Estimates from a network trained on simulations for real and hypothetical materials (not calculations):

According to ML-r²SCAN, Al at infinite dilution in Zr (space group P6$_{3}$/mmc, no. 194) has an enthalpy of solution from the pure element of -0.8 eV.
According to ML-r²SCAN, a dilute Sn solute in Ir (space group Fm-3m) has an enthalpy of solution from the pure element of 0.6 eV.
According to ML-r²SCAN, S at infinite dilution in β-W has an enthalpy of solution from the pure element of 2.3 eV.
At the ML-r²SCAN level, Ag at infinite dilution in Pt shows an enthalpy of solution from the pure element of 0.1 eV.